ML-r2SCAN shifted to the HSE06 gap gives Ca2TiO4 (space group Fddd) a photon energy at which the direct absorption coefficient reaches 1 μm⁻¹ of 5.78 eV.